Approximate values from a learned model for possibly hypothetical materials (not first-principles results).

We ran ML-r2SCAN+rVV10 on Rh(001) on MoO2(010) (tugarinovite structure) (remark: this method failed a lab check) and found that its interfacial cleavage energy is 2.23 J/m2.

When the (001) surface of Ag4In2O [I4/mmm] is calculated with ML-DFT-r2SCAN, the work function is 4.25 eV.

We ran ML-r2SCAN with HSE06 band edges on aluminum substituting for beryllium (Al_Be) in cesium beryllium protactinium sulfide (CsBePaS4) [P21/m] (remark: further charges may be stable) and found that its charge-state transition level (+1/0) referenced to the VBM is 1.84 eV.

We ran ML-RPBE on the (0 0 1) face of Li3Te3Ge2 [P4mm] and found that its RPBE adsorption energy of H is 0.51 eV.

When K8SiTe3Br6 [Pm-3m] is calculated with ML-DFT-HSE06, the predicted bandgap energy is 2.27 eV.

When the (1 0 0) face of Re-Mn compound ReMn3 [P42/mmc] is calculated with ML-DFT-r2SCAN, the surface formation energy is 2.17 J/m2.

We ran ML-DFT-HSE06 on BaHoFe4O7 [P1] and found that its high-frequency relative permittivity is 4.47.

We ran ML-DFT-r2SCAN on crystalline Ni3Ta on amorphous ZrO2 with 7 O/nm² between them (remark: a learned potential made the glass; this method failed a lab check) and found that its effective work function is 4.37 eV.